Surrogate-model predictions

| crystal | method | work of interfacial separation [J m⁻²] |
|---|---|---|
| TaN(101̄0) (P6̄2m) on cubic Pd(111) | ML-r2SCAN+rVV10 | 4.3 |
| cubic Fe₃Si(100) on hexagonal TiB₂(101̄2) | ML-r2SCAN+rVV10 | 5.27 |